# ML estimates for materials that may not exist (not calculations)

1. Al0.8125Ga0.1875N/In0.1875Ga0.8125N on AlN(10−10): ML-HSE06 + spin-orbit coupling estimated second layer's gap 2.48 eV
2. InGaP (In content 56.25%)–Zn0.625Cd0.375S0.5Se0.5 heterointerface, coherently strained to (001)-oriented Si0.75Ge0.25: ML-HSE06 + spin-orbit coupling estimated second layer's gap 2.06 eV
3. AlP–In0.0625Ga0.9375As0.1875P0.8125 heterointerface, coherently strained to (110)-oriented Ge: ML-HSE06 + spin-orbit coupling estimated second layer's gap 1.74 eV
4. In0.6875Ga0.3125As0.75Sb0.25–In0.1875Al0.5Ga0.3125P0.1875Sb0.8125 heterointerface, coherently strained to (001)-oriented InP: ML-HSE06 + spin-orbit coupling estimated second layer's gap 1.06 eV
5. InGaAs (In content 81.25%)–Hg0.3125Cd0.5Mg0.1875S0.875Se0.125 heterointerface, coherently strained to (110)-oriented GaSb: ML-HSE06 + spin-orbit coupling estimated second layer's gap 1.32 eV
6. In0.1875Al0.6875Ga0.125As/Al0.3125Ga0.6875As0.9375Sb0.0625 on GaAs(001): ML-HSE06 + spin-orbit coupling estimated second layer's gap 1.57 eV
7. SiGe (Ge content 78.125%)–SiGe (Ge content 12.5%) heterointerface, coherently strained to (001)-oriented Ge: ML-HSE06 + spin-orbit coupling estimated second layer's gap 0.490 eV
8. Si0.25Ge0.75/GaAs0.5625P0.4375 on GaAs(001): ML-HSE06 + spin-orbit coupling estimated second layer's gap 1.65 eV
9. GaSb–MgSSe (Se content 56.25%) heterointerface, coherently strained to (001)-oriented InP: ML-HSE06 + spin-orbit coupling estimated second layer's gap 3.76 eV
10. MgSTe (Te content 6.25%)–AlP heterointerface, coherently strained to (001)-oriented InP: ML-HSE06 + spin-orbit coupling estimated second layer's gap 1.56 eV
11. InGaAs (In content 37.5%)–InAlP (In content 18.75%) heterointerface, coherently strained to (001)-oriented GaAs: ML-HSE06 + spin-orbit coupling estimated second layer's gap 2.01 eV
12. InAlP (In content 81.25%)–Cd0.25Mg0.75S0.3125Se0.6875 heterointerface, coherently strained to (001)-oriented GaAs: ML-HSE06 + spin-orbit coupling estimated second layer's gap 2.85 eV
13. AlGaAs (Al content 50%)–ZnSTe (Te content 56.25%) heterointerface, coherently strained to (001)-oriented In0.375Ga0.625P: ML-HSE06 + spin-orbit coupling estimated second layer's gap 1.95 eV
14. InGaP (In content 50%)–InGaP (In content 43.75%) heterointerface, coherently strained to (001)-oriented In0.3125Ga0.6875P: ML-HSE06 + spin-orbit coupling estimated second layer's gap 2.06 eV
15. Si0.9375Sn0.0625/Hg0.1875Cd0.3125Mg0.5S0.3125Se0.6875 on GaAs(110): ML-HSE06 + spin-orbit coupling estimated second layer's gap 1.93 eV
16. GaAsSb (Sb content 62.5%)–InAlAs (In content 25%) heterointerface, coherently strained to (001)-oriented Si0.875Ge0.125: ML-HSE06 + spin-orbit coupling estimated second layer's gap 1.39 eV